Surrogate-model predictions

[estimated HSE06] sinoite (disilicon dinitride oxide), substitutional C on the N site adjacent to substitutional Be on the Si site (C(N)–Be(Si)): Eb (positive means attraction) for Fermi energy at the conduction band edge = -2.09 eV
[ML-HSE06] h-BN (P63/mmc), In on B's site next to a vacancy of B: Eb (positive means attraction) for neutral pair from neutral constituents = 3.28 eV
[estimated HSE06] wurtzite aluminium nitride (P63mc), Co interstitial adjacent to substitutional Y on the Al site (Co(i)–Y(Al)): Eb (positive means attraction) for Y(Al)^0 + Co(i)^3+ → (Y(Al)–Co(i))^3+ = 0.29 eV
[surrogate HSE06] elemental silicon-I, O interstitial adjacent to the Mn interstitial (O(i)–Mn(i)): Eb (positive means attraction) for Mn(i)^2+ + O(i)^0 → (Mn(i)–O(i))^2+ = 0.62 eV
[ML-predicted HSE06] β-trisilicon tetranitride, substitutional Sn on the Si site adjacent to a Si antisite on the N site (Sn(Si)–Si(N)): Eb (positive means attraction) for Si(N)^- + Sn(Si)^0 → (Si(N)–Sn(Si))^- = 1.93 eV
[estimated HSE06] wurtzite zinc(II) oxide, substitutional Sb on the Zn site adjacent to substitutional Ag on the Zn site (Sb(Zn)–Ag(Zn)): Eb (positive means attraction) for Ag(Zn)^- + Sb(Zn)^2+ → (Ag(Zn)–Sb(Zn))^+ = 1.09 eV
[ML-estimated HSE06] 4H-carborundum (P63mc), substitutional I on the C site adjacent to substitutional Ga on the C site (I(C)–Ga(C)): Eb (positive means attraction) for Fermi energy at the valence band edge = -0.37 eV
[surrogate HSE06] cubic yttrium(III) oxide, substitutional Zn on the Y site adjacent to substitutional K on the Y site (Zn(Y)–K(Y)): Eb (positive means attraction) for K(Y)^0 + Zn(Y)^- → (K(Y)–Zn(Y))^- = 1.4 eV
[surrogate HSE06] 2H-tungsten disulphide (P63/mmc), K interstitial adjacent to substitutional Li on the W site (K(i)–Li(W)): Eb (positive means attraction) for Li(W)^2- + K(i)^+ → (Li(W)–K(i))^- = 1.4 eV
[ML-predicted HSE06] zinc blende indium(III) phosphide (F-43m), substitutional Ba on the In site adjacent to substitutional As on the P site (Ba(In)–As(P)): Eb (positive means attraction) for As(P)^0 + Ba(In)^- → (As(P)–Ba(In))^- = -0.04 eV
[estimated HSE06] cuprite dicopper oxide, H interstitial adjacent to substitutional Ni on the Cu site (H(i)–Ni(Cu)): Eb (positive means attraction) for Ni(Cu)^0 + H(i)^+ → (Ni(Cu)–H(i))^+ = 0.26 eV
[surrogate HSE06] CaF2 (Fm-3m), Sn on Ca's site next to Ti on Ca's site: Eb (positive means attraction) for neutral pair from neutral constituents = 0.58 eV
[estimated HSE06] monoclinic hafnium dioxide, Ni interstitial adjacent to substitutional W on the Hf site (Ni(i)–W(Hf)): Eb (positive means attraction) for W(Hf)^+ + Ni(i)^+ → (W(Hf)–Ni(i))^2+ = 0.2 eV
[estimated HSE06] zinc-blende SiGe (F-43m), As on Ge's site next to a vacancy of Ge, an ordered alloy: Eb (positive means attraction) for neutral pair from neutral constituents = 1.12 eV
[ML-estimated HSE06] wurtzite GaN (P63mc), Fe on Ga's site next to interstitial Na: Eb (positive means attraction) for Fe(Ga)^- + Na(i)^+ → (Fe(Ga)–Na(i))^0 = 0.79 eV
[estimated HSE06] ordered Hf0.5Zr0.5O2 (Pc), F interstitial adjacent to substitutional Y on the Zr site (F(i)–Y(Zr)), chemically ordered alloy: Eb (positive means attraction) for Fermi energy at the conduction band edge = 0.23 eV
[ML-estimated HSE06] monoclinic zirconium oxide (P21/c), substitutional Zn on the Zr site adjacent to substitutional In on the Zr site (Zn(Zr)–In(Zr)): Eb (positive means attraction) for In(Zr)^0 + Zn(Zr)^0 → (In(Zr)–Zn(Zr))^0 = 0.99 eV
[ML-estimated HSE06] beta-gallia (C2/m), Cl interstitial adjacent to substitutional Al on the Ga site (Cl(i)–Al(Ga)): Eb (positive means attraction) for Al(Ga)^0 + Cl(i)^0 → (Al(Ga)–Cl(i))^0 = 0.15 eV
[ML-estimated HSE06] anatase TiO2 (I41/amd), F on O's site next to interstitial Cl: Eb (positive means attraction) for F(O)^+ + Cl(i)^+ → (F(O)–Cl(i))^2+ = 0.02 eV
[ML-estimated HSE06] hexagonal lanthanum(III) oxide (P-3m1), substitutional Y on the La site adjacent to substitutional S on the O site (Y(La)–S(O)): Eb (positive means attraction) for neutral pair from neutral constituents = 0.33 eV
[ML-HSE06] indium gallium zinc oxide (P2/m), Zn vacancy adjacent to substitutional Ba on the In site (V(Zn)–Ba(In)), chemically ordered alloy: Eb (positive means attraction) for Ba(In)^- + V(Zn)^2- → (Ba(In)–V(Zn))^3- = -0.31 eV
[ML-predicted HSE06] cubic diamond (carbon), Fe interstitial adjacent to a substitutional O impurity (Fe(i)–O(C)): Eb (positive means attraction) for neutral pair from neutral constituents = 4.48 eV
[surrogate HSE06] zinc blende gallium(III) phosphide (F-43m), substitutional Te on the P site adjacent to substitutional Be on the Ga site (Te(P)–Be(Ga)): Eb (positive means attraction) for Be(Ga)^- + Te(P)^+ → (Be(Ga)–Te(P))^0 = 0.7 eV
[ML-HSE06] CuAu-I ordered InGaAs2 (P-4m2), Cl on As's site next to Ti on In's site, an ordered alloy: Eb (positive means attraction) for Cl(As)^2+ + Ti(In)^+ → (Cl(As)–Ti(In))^3+ = -0.59 eV